1. amorphous B$_{29.6}$Li$_{8.7}$Al$_{5.2}$O$_{56.5}$: ML-r2SCAN+rVV10 (remark: a learned potential made the glass) formation energy -2.62 eV/atom
2. amorphous antimony-tellurium-sulfur (6 at.% Sb, 13 at.% Te and 81 at.% S): ML-r2SCAN+rVV10 (remark: a learned potential made the glass) formation energy 0.09 eV/atom
3. amorphous Nb$_{27.9}$Ba$_{6.5}$O$_{43.9}$N$_{21.6}$: ML-r2SCAN+rVV10 (remark: a learned potential made the glass) formation energy -2.41 eV/atom
4. amorphous Nb90Zr10 oxide: ML-r2SCAN+rVV10 (remark: a learned potential made the glass) formation energy -2.91 eV/atom
5. amorphous Si$_{23.3}$Zr$_{12.2}$Ti$_{3.9}$O$_{23.6}$N$_{36.9}$: ML-r2SCAN+rVV10 (remark: a learned potential made the glass) formation energy -2.00 eV/atom
6. amorphous barium-silicon-tellurium-selenium (25 at.% Ba, 26 at.% Si, 37 at.% Te and 12 at.% Se): ML-r2SCAN+rVV10 (remark: a learned potential made the glass) formation energy -0.79 eV/atom
7. amorphous Si$_{25.9}$Ca$_{13.9}$O$_{49.4}$N$_{10.8}$: ML-r2SCAN+rVV10 (remark: a learned potential made the glass) formation energy -2.78 eV/atom
8. amorphous Nb$_{14.6}$La$_{14.2}$Zn$_{6.7}$O$_{64.5}$: ML-r2SCAN+rVV10 (remark: a learned potential made the glass) formation energy -3.11 eV/atom
9. amorphous Ge26Te54Se20: ML-r2SCAN+rVV10 (remark: a learned potential made the glass) formation energy -0.01 eV/atom
10. amorphous B$_{13.6}$Al$_{13.6}$Si$_{10.6}$O$_{62.1}$: ML-r2SCAN+rVV10 (remark: a learned potential made the glass) formation energy -2.87 eV/atom
11. amorphous Lu$_{28}$K$_{10.2}$Na$_{3.6}$P$_{2.7}$O$_{55.6}$: ML-r2SCAN+rVV10 (remark: a learned potential made the glass) formation energy -3.28 eV/atom
12. tantalum-manganese-boron glass (81 at.% Ta, 9 at.% Mn and 10 at.% B): ML-r2SCAN meta-GGA (remark: a learned potential made the glass) formation energy 0.07 eV/atom
13. amorphous ITO (Sn:In = 62:38): ML-r2SCAN+rVV10 (remark: a learned potential made the glass) formation energy -1.76 eV/atom
14. amorphous germanium-antimony-selenium (14 at.% Ge, 31 at.% Sb and 55 at.% Se): ML-r2SCAN+rVV10 (remark: a learned potential made the glass) formation energy -0.15 eV/atom
15. tantalum-silicon glass (72 at.% Ta and 28 at.% Si): ML-r2SCAN meta-GGA (remark: a learned potential made the glass) formation energy -0.23 eV/atom
16. amorphous Sb18Ge51Te18Se13: ML-r2SCAN+rVV10 (remark: a learned potential made the glass) formation energy 0.05 eV/atom
17. amorphous Si40Zr37Al23 oxynitride with 24% N: ML-r2SCAN+rVV10 (remark: a learned potential made the glass) formation energy -2.76 eV/atom
18. amorphous Pb$_{11.8}$Ta$_{11}$Bi$_{8.7}$La$_{6.5}$O$_{62}$: ML-r2SCAN+rVV10 (remark: a learned potential made the glass) formation energy -2.42 eV/atom
19. amorphous nickel-nitrogen-hydrogen (68 at.% Ni, 18 at.% N and 14 at.% H, ρ = 2.318 g/cm³): ML-r2SCAN+rVV10 (remark: a learned potential made the glass) formation energy 0.21 eV/atom
20. amorphous Sn$_{21.9}$Si$_{7.2}$Ga$_{5.1}$O$_{65.8}$: ML-r2SCAN+rVV10 (remark: a learned potential made the glass) formation energy -1.99 eV/atom
21. amorphous Al60In40 oxide: ML-r2SCAN+rVV10 (remark: a learned potential made the glass) formation energy -2.63 eV/atom
22. amorphous Sn$_{17.7}$Hf$_{8.7}$In$_{8.3}$O$_{65.3}$: ML-r2SCAN+rVV10 (remark: a learned potential made the glass) formation energy -2.26 eV/atom
23. amorphous Si$_{24.9}$P$_{5.8}$Li$_{3.4}$O$_{65.9}$: ML-r2SCAN+rVV10 (remark: a learned potential made the glass) formation energy -2.82 eV/atom
24. amorphous Fe53P16Co20B11: ML-r2SCAN meta-GGA (remark: a learned potential made the glass) formation energy -0.09 eV/atom
25. amorphous germanium-antimony-tellurium (11 at.% Ge, 18 at.% Sb and 71 at.% Te): ML-r2SCAN+rVV10 (remark: a learned potential made the glass) formation energy 0.05 eV/atom
26. iron-lanthanum-phosphorus glass (72 at.% Fe, 10 at.% La and 18 at.% P): ML-r2SCAN meta-GGA (remark: a learned potential made the glass) formation energy -0.18 eV/atom
27. amorphous In39Sn29W23Ta9 oxide: ML-r2SCAN+rVV10 (remark: a learned potential made the glass) formation energy -2.04 eV/atom
28. amorphous Si14Ge38S48: ML-r2SCAN+rVV10 (remark: a learned potential made the glass) formation energy -0.28 eV/atom
29. amorphous Al76Sc24 oxide: ML-r2SCAN+rVV10 (remark: a learned potential made the glass) formation energy -3.37 eV/atom
30. amorphous Ti$_{17.2}$Ga$_{17.2}$In$_{2.2}$O$_{63.4}$: ML-r2SCAN+rVV10 (remark: a learned potential made the glass) formation energy -2.66 eV/atom
31. amorphous lanthanum-boron-hydrogen (29 at.% La, 44 at.% B and 27 at.% H, ρ = 1.849 g/cm³): ML-r2SCAN+rVV10 (remark: a learned potential made the glass) formation energy -0.49 eV/atom
32. amorphous Ta$_{10.4}$Hf$_{9.8}$Zr$_{8.2}$Ti$_{3.2}$O$_{68.4}$: ML-r2SCAN+rVV10 (remark: a learned potential made the glass) formation energy -3.42 eV/atom